Estimated by a model fitted to DFT

crystal & space group & system & theory & remark & result \\
\hline
diamond cubic elemental silicon & Fd$\bar{3}$m, No. 227 & complex of a vanadium interstitial defect and substitutional Ti & ML-estimated HSE06 & shallow levels aren't counted & (2+/+) CTL above the VBM 0.4 eV \\
monoclinic ZrO2 & P21/c & nearest-neighbor pair of a vacant zirconium site and a vacancy on the zirconium site & ML-HSE06 & shallow levels aren't counted & -3/-4 ionization level above the VBM 2.15 eV \\
β-Ga2O3 & - & Lu on Ga's site next to Mo on Ga's site & ML-predicted HSE06 & shallow levels aren't counted & location of ε(+1/0) above the valence band edge 3.13 eV \\
monoclinic HfO2 & - & Ba_Hf-N_i pair & estimated HSE06 & shallow levels aren't counted & energy of the -3/-5 transition above the valence band top 4.17 eV \\
β-Si3N4 & - & C atom occupying a N site next to In in place of one Si atom & ML-estimated HSE06 & shallow levels aren't counted & E(-1/-2) − E_VBM 3.11 eV \\
3C-SiC & - & nearest-neighbour configuration of H at an interstitial site and the Cl-on-C substitution & ML-HSE06 & shallow levels aren't counted & location of ε(+4/+2) above the valence band edge 0.15 eV \\
bixbyite In2O3 & Ia-3 & C_O-Se_O complex & estimated HSE06 & shallow levels aren't counted & thermodynamic +4/+2 level above the valence band 2.05 eV \\
wurtzite AlN & - & Be_Al-Sn_Al complex & ML-HSE06 & shallow levels aren't counted & transition level for 0/-2 relative to the VBM 4.96 eV \\
corundum (Al2O3) & - & strontium replacing an aluminum atom next to substitutional titanium on the aluminum sublattice & surrogate HSE06 & shallow levels aren't counted & thermodynamic charge transition level (-1/-2) from the valence band 6.72 eV \\
hafnon, HfSiO4 & - & Sr_Si substitutional defect and a single Y atom replacing Hf on neighbouring sites & surrogate HSE06 & shallow levels aren't counted & transition level for -1/-2 relative to the VBM 2.33 eV \\
HfZrO4 & Pc & single Ca atom replacing Hf as a nearest neighbour of a single O vacancy, an ordered alloy & surrogate HSE06 & shallow levels aren't counted & transition level for +2/0 relative to the VBM 0.87 eV \\
litharge-type SnO & - & W substituting for Sn next to a H interstitial & surrogate HSE06 & shallow levels aren't counted & ε(+3/+1) − E_V 0.19 eV \\
rutile SnO2 & - & C on O's site next to Ga on Sn's site & ML-estimated HSE06 & shallow levels aren't counted & E(+5/+3) − E_VBM 1.56 eV \\
wurtzite GaN & - & Be at a site normally held by Ga next to Mo at a site normally held by Ga & surrogate HSE06 & shallow levels aren't counted & thermodynamic charge transition level (+2/+1) from the valence band 1.28 eV \\
h-BN & - & nearest-neighbour pair of a single B atom replacing N and a single Sr atom replacing B & ML-estimated HSE06 & shallow levels aren't counted & transition level for +2/+1 relative to the VBM 1 eV \\
cubic ZnSe & - & Mn interstitial beside Ag replacing a Zn atom & estimated HSE06 & shallow levels aren't counted & transition level above valence band (0/-1) 2.31 eV \\
bixbyite Sc2O3 & - & complex of a potassium interstitial and an extra, interstitial potassium atom & ML-estimated HSE06 & shallow levels aren't counted & +2/0 thermodynamic level (from VBM) 5.16 eV \\
rutile TiO2 & - & nearest-neighbor pair of a Be_i interstitial and indium substituting for titanium & ML-HSE06 & shallow levels aren't counted & ε(+1/0) above the valence band maximum 3.07 eV \\
α-quartz SiO2 & P3221 & As in place of one Si atom next to Be on the Si site & surrogate HSE06 & shallow levels aren't counted & E(+1/0) − E_VBM 1.06 eV \\
C & Fd-3m & interstitial Cu next to interstitial vanadium (V, which isn't a vacancy) & estimated HSE06 & shallow levels aren't counted & E(0/-1) - E$_{VBM}$ 4.91 eV \\
bulk 2H-WSe2 & - & O at a site normally held by Se next to Ca substituting for W & estimated HSE06 & shallow levels aren't counted & 0/-1 level, VBM-referenced 0.4 eV \\